Estimated by a model fitted to DFT

We ran surrogate hybrid DFT (HSE06) on Si substituting for Hf neighboring P substituting for O in monoclinic HfO<sub>2</sub> [P2<sub>1</sub>/c, No. 14] and found that its binding energy of the complex for Fermi energy at mid-gap (isolated defects minus complex) is 1.79 eV. We ran estimated hybrid DFT (HSE06) on the F interstitial neighboring the Be interstitial in 4H-SiC and found that its binding energy of the complex for Fermi energy at mid-gap (isolated defects minus complex) is 1.9 eV. When Zn on Sn's site next to interstitial C in rutile SnO2 [P42/mnm] is calculated with estimated hybrid DFT (HSE06), the binding energy of the complex for (Zn<sub>Sn</sub>–C<sub>i</sub>)<sup>••</sup> from Zn<sub>Sn</sub>′′ + C<sub>i</sub><sup>••••</sup> (isolated defects minus complex) is 4.89 eV. We ran ML-estimated hybrid DFT (HSE06) on Nb substituting for In neighboring N substituting for O in bixbyite In<sub>2</sub>O<sub>3</sub> and found that its binding energy of the complex for (N<sub>O</sub>–Nb<sub>In</sub>)<sup>••••••</sup> from N<sub>O</sub><sup>••••</sup> + Nb<sub>In</sub><sup>••</sup> (isolated defects minus complex) is -2.3 eV.